Learned estimates of DFT results for real and hypothetical materials (not first-principles results).

Within ML-r2SCAN+rVV10, the Pd(111)/monolayer Sb₂Te₃ junction is found to have a unrelaxed work of separation of 1.89 J/m².
Within ML-r2SCAN+rVV10, the Ti₂CCl₂/monolayer PtTe₂ junction is found to have a unrelaxed work of separation of 0.22 J/m².
Within ML-r2SCAN+rVV10, the MoSi₂(110)/monolayer MoSe₂ junction is found to have a unrelaxed work of separation of 0.78 J/m².
monolayer MoTe2 on Mo(110) was studied in ML-r2SCAN+rVV10, where its unrelaxed work of separation equals 1.59 J/m².
the Os(0001)/monolayer HfSe₂ junction was studied in ML-r2SCAN+rVV10, where its unrelaxed work of separation equals 1.22 J/m².
the Pd(111)/monolayer TiS₃ junction was studied in ML-r2SCAN+rVV10, where its unrelaxed work of separation equals 1.71 J/m².
monolayer GeS on Ta(110) was studied in ML-r2SCAN+rVV10, where its unrelaxed work of separation equals 5.05 J/m².
the Ag(110)/monolayer ZrNCl junction was studied in ML-r2SCAN+rVV10, where its unrelaxed work of separation equals 0.47 J/m².